Formula & Space group & Theory & Result \\
\hline
ScSb$_{3}$O$_{6}$ & I-43m & ML-r2SCANh & high-frequency relative permittivity 4.5 \\
SrMg$_{2}$MnSe$_{4}$ & Cmcm & ML-HSE & high-frequency relative permittivity 5.8 \\
KLi$_{5}$Nb$_{6}$O$_{12}$ & P31m & ML-r²SCAN & high-frequency dielectric constant ε$_{∞}$ (r2SCAN) 7.7 \\
K2CuAsCl6 & C2 & ML-HSE & high-frequency relative permittivity 3.8 \\
Rb$_{2}$NaCrF$_{6}$ & R-3m & ML-HSE & high-frequency relative permittivity 2.1 \\
ordered Mg$_{0.25}$Zn$_{0.75}$Se & I-42m & ML-r²SCAN & high-frequency dielectric constant ε$_{∞}$ (r2SCAN) 5.7 \\
C33H20 & I-4 & ML-HSE & high-frequency relative permittivity 3.2 \\
CaHfAlBO6 & I41/a & ML-HSE & high-frequency relative permittivity 3.4 \\